| Formula | Space group | Method | Remark | Estimated energy gap [eV] |
|---|---|---|---|---|
| SrCuIrRhO6 | Cmcm | ML-HSE | - | 0.13 |
| C12H14ClNO2S | P-1 | ML-HSE | - | 4.51 |
| TlAl(BO3)2 | R-3 | ML-HSE | - | 3.90 |
| CuMgSbO4 | Imma | ML-HSE | - | 0.87 |
| Y3Zr9Pt9In3Sb16 | R3 | ML-HSE | - | 0.92 |
| Gd12Sm4O23 | Pm | ML-HSE | 4f levels left out | 2.03 |
| YZrO4 | P2/c | ML-HSE | - | 4.55 |
| La2ZnSnO6 | C2/m | ML-HSE | - | 4.53 |
| ScRh2SiB | I4mm | ML-HSE | - | 0.00 |
| SrCr2As2 | P-3m1 | ML-HSE | - | 0.00 |
| CsRb3CaCr3Br6Cl6 | R-3 | ML-HSE | - | 2.14 |
| Na3Ti4Mn2Te11Pb | C2/m | ML-HSE | - | 0.06 |